Surrogate-model predictions

Task: estimate the estimated r2SCAN+rVV10 result for a film of monoclinic TaSe3 (10-1) on β-Zr2N2S (0001) (remark: this method failed a lab check: work of separation).
Answer: work of separation 0.34 J/m^2

Task: estimate the estimated r2SCAN+rVV10 result for Pm-3m ZrRu(111) on P63/mcm Hf5Ge3(10-11).
Answer: work of separation 4.39 J/m^2

Q: What does estimated r2SCAN+rVV10 give for a film of orthorhombic PdS2 (001) on loellingite FeAs2 (010)?
A: The work of separation is 0.49 J/m^2.

Q: What does estimated r2SCAN+rVV10 give for a film of cubic ZrRh3 (111) on hexagonal Nd (0001)?
A: The work of separation is 3.44 J/m^2.

Task: estimate the estimated r2SCAN+rVV10 result for a film of marcasite-type NiSb2 (101) on tetragonal AgLaOS (001) (remark: this method failed a lab check: work of separation).
Answer: work of separation 1.24 J/m^2

Task: estimate the estimated r2SCAN+rVV10 result for a film of cubic GaN (111)B on cubic BP (111)A.
Answer: work of separation 5 J/m^2

Q: What does estimated r2SCAN+rVV10 give for Pm-3m LaPd3(100) on Fd-3m MgRh2O4(100) (remark: this method failed a lab check: work of separation)?
A: The work of separation is 4.1 J/m^2.

Q: What does estimated r2SCAN+rVV10 give for a film of body-centered tetragonal In (110) on tetragonal Zr9S2 (001)?
A: The work of separation is 2.76 J/m^2.

Task: estimate the estimated r2SCAN+rVV10 result for a film of bcc Nb (110) on tetragonal ZrO2 (100) (remark: this method failed a lab check: work of separation).
Answer: work of separation 1.99 J/m^2

Q: What does estimated r2SCAN+rVV10 give for a film of tetragonal TiAlN2 (001) [rock salt (100)] on cubic NaF (100) (remark: this method failed a lab check: work of separation)?
A: The work of separation is 0.64 J/m^2.

Q: What does estimated r2SCAN+rVV10 give for a film of hexagonal Sr (0001) on orthorhombic Cu2GeTe3 (101)?
A: The work of separation is 1.62 J/m^2.

Task: estimate the estimated r2SCAN+rVV10 result for a film of cubic SrHg (111) on hexagonal Ho (0001).
Answer: work of separation 1.96 J/m^2

Task: estimate the estimated r2SCAN+rVV10 result for P-3m1 ZrTe2(0001) on Pm-3m Pd3Sn(100).
Answer: work of separation 1.57 J/m^2

Task: estimate the estimated r2SCAN+rVV10 result for P213 CoSi(110) on Pnma SrCaSi(100) (remark: this method failed a lab check: work of separation).
Answer: work of separation 1.65 J/m^2

Task: estimate the estimated r2SCAN+rVV10 result for Fe(110) on Si2N2O(110) (sinoite structure) (remark: this method failed its lab check).
Answer: work of separation 2.47 J/m^2

Q: What does estimated r2SCAN+rVV10 give for a Ba (110) coating on Sr-terminated cubic perovskite-type SrMoO3 (001) (remark: this method has passed no lab check, and failed one on pairs that react)?
A: The work of separation is 0.85 J/m^2.

Task: estimate the estimated r2SCAN+rVV10 result for P6/mmm YSi2(11-20) on Pnma Ca2Sn(100) (remark: this method failed a lab check: work of separation).
Answer: work of separation 1.03 J/m^2

Q: What does estimated r2SCAN+rVV10 give for a film of MoSi2-type TaNi2 (001) on cubic InSb (100) (remark: this method failed a lab check: work of separation)?
A: The work of separation is 2.48 J/m^2.

Q: What does estimated r2SCAN+rVV10 give for a film of fcc Au (111) on tetragonal Ta5Ge3 (101)?
A: The work of separation is 3.12 J/m^2.

Q: What does estimated r2SCAN+rVV10 give for a film of orthorhombic BaPbO3 (100) on cubic TiPtSn (110)?
A: The work of separation is 3.95 J/m^2.

Task: estimate the estimated r2SCAN+rVV10 result for a film of hexagonal Hf5Al3N (10-11) on cubic Na2S (111) (remark: this method failed a lab check: work of separation).
Answer: work of separation 0.92 J/m^2

Task: estimate the estimated r2SCAN+rVV10 result for a film of cubic DyH2 (111) on tetragonal Hf3Si2 (110).
Answer: work of separation 2.29 J/m^2

Task: estimate the estimated r2SCAN+rVV10 result for a film of tetragonal AgAlSe2 (101) on hexagonal InGaO3 (11-20).
Answer: work of separation 1.48 J/m^2

Q: What does estimated r2SCAN+rVV10 give for a film of tetragonal Ti4O5 (100) on orthorhombic PdSi (101)?
A: The work of separation is 2.31 J/m^2.